formula	space group	case	theory	energy of formation [eV]
Hf3In2N2	P-3m1	neutral vacancy on the nitrogen sublattice, nitrogen chemical potential at its upper limit	ML-DFT-r2SCAN	3.83
BiZn4Te5	Immm	neutral vacancy on the bismuth sublattice, bismuth chemical potential at its upper limit	ML-r2SCAN+rVV10	-0.53
Ag2ZnCoS3	Cc	neutral vacancy on the silver sublattice, silver chemical potential at its upper limit	ML-DFT-r2SCAN	0.70
C12H14N2	P21	neutral vacancy on the carbon sublattice, carbon chemical potential at its upper limit	ML-DFT-r2SCAN	0.25
K4SnP2S8	P1	neutral vacancy on the potassium sublattice, potassium chemical potential at its upper limit	ML-r2SCAN+rVV10	3.87
Mn6Ge2N	P-4m2	neutral N vacancy, N-rich	ML-DFT-r2SCAN	1.71
Ca3Y4S8	C2/m	neutral vacancy on the calcium sublattice, calcium chemical potential at its upper limit	ML-DFT-r2SCAN	2.57
Si5O(AsO4)6	R-3	neutral O vacancy, O-rich	ML-DFT-r2SCAN	2.11